Machine-learning estimates, not calculations

formula, theory, remark, ideal work of separation (W_sep) [J/m²]
tetragonal Ir₃Si(101)/α-Ti₃AlC₂(0001) interface, ML-estimated r2SCAN+rVV10, -, 6.24
monoclinic Ba₃As₁₄(010)/hexagonal MnTe(101̄0) interface, ML-estimated r2SCAN+rVV10, -, 0.59
orthorhombic Nb₂B₃(010)/cubic ZnSe(110) interface, ML-estimated r2SCAN+rVV10, this method failed a lab check: work of separation, 2.03
cubic LaPt₂(111)/tetragonal SrTiN₂(001) interface, ML-estimated r2SCAN+rVV10, this method failed a lab check: work of separation, 1.24
C2/m Nb6C5(021) on Cmmm Nb5B6(010), ML-estimated r2SCAN+rVV10, -, 3.76
Fm-3m NbC(100) on Fm-3m Tl2PtCl6(100), ML-estimated r2SCAN+rVV10, this method failed a lab check: work of separation, 0.51
hexagonal PtSb(101̄0)/lorándite TlAsS₂(001) interface, ML-estimated r2SCAN+rVV10, this method failed a lab check: work of separation, 0.41
P63/mmc C(0001) on C2/m TaTe2(20-1), ML-estimated r2SCAN+rVV10, -, 0.33